Estimates, from a fitted model

# ML-estimated band gap energy [eV]; ML-estimated Debye temperature [K]
H₄RhC₅I₂ClO₂ (space group P2₁/c, #14) is 2.33 175
CrSe₄Te is 0.64 196
Ba₂LuO₆Sb is 4.32 450
ClCrO₁₃Pr₈ is 3.08 379
ordered Te₁.₅Se₂.₅Cu is 0.78 200
Pd0.25Pt0.75P2 is 0.47 468
ScTe₅TlZr is 0.33 162
IIn₂Sb₃Te₇ is 0.73 156
OsSeSn is 0.58 299
K₀.₇₅Rb₀.₂₅SrCO₃F is 6.39 346
Na₂Nb₄Sc₄Se₁₇ is 0.91 223
Li6MgCl8 is 8.41 363
NbS₄Sm is 1.58 294
Bi₂S₁₅Y₈ is 1.66 291
Rb0.5Na0.5PbF3 is 4.72 224
BaCeAg₀.₀₁Cu₀.₉₉S₃ is 1.83 264